These calculated values have been blurred a little, so none is exact

compound & symmetry & system & theory & remark & result \\
\hline
beta-Si3N4 & P63/m & O on N's site next to Si on N's site & approximate DFT-HSE06 & - & transition level below conduction band (-1/-2) 1.67 eV \\
rhombohedral LaAlO3 & R-3c & vacancy–F defect pair (VO–FO) & approximate DFT-HSE06 & - & transition level below conduction band (+2/+1) 1.17 eV \\
theta-Al2O3 & - & H–vacancy defect pair (H_{i}–Vac_{Al}) & approximate DFT-HSE06 & - & transition level below conduction band (-1/-2) 4.75 eV \\
wurtzite GaN & P63mc & C on Ga's site next to Li on Ga's site & approximate DFT-HSE06 & - & transition level below conduction band (+1/0) 2.67 eV \\
4H-SiC & P63mc & Mg on Si's site next to a vacancy of C & approximate DFT-HSE06 & - & transition level below conduction band (+1/0) 3.17 eV \\
Si & - & Cr–C defect pair (Cr_{i}–C_{Si}) & approximate DFT-HSE06 & - & transition level below conduction band (+1/0) 0.16 eV \\
2H-MoS2 & P63/mmc & F on S's site next to P on S's site & approximate DFT-HSE06 & F_S–P_S(-2) has its parts in two layers; at or just beyond a band edge in HSE06 & transition level below conduction band (-1/-2) -0.56 eV \\
cubic Sc2O3 & Ia-3 & Si on Sc's site next to Zr on Sc's site & approximate DFT-HSE06 & - & transition level below conduction band (+1/0) 1.19 eV \\
β-Ga2O3 & C2/m & vacancy–Sn defect pair (VGa–SnGa) & approximate DFT-HSE06 & Sn_Ga–v_Ga(+2) can rearrange into a lower defect; the host may rearrange around Sn_Ga–v_Ga(+2); Sn_Ga–v_Ga can rearrange into a lower defect & transition level below conduction band (+2/0) 2.33 eV \\
ZnO & - & vacancy–Si defect pair (VZn–SiZn) & approximate DFT-HSE06 & - & transition level below conduction band (+1/0) 2.08 eV \\
AlN & - & vacancy–C defect pair (VAl–CN) & approximate DFT-HSE06 & C_N–v_Al(-4) may not be converged; C_N–v_Al can rearrange into a lower defect & transition level below conduction band (-3/-4) 0.6 eV \\
HfSiO4 & I41/amd & La on Hf's site next to Ti on Hf's site & approximate DFT-HSE06 & - & transition level below conduction band (+2/+1) 7.02 eV \\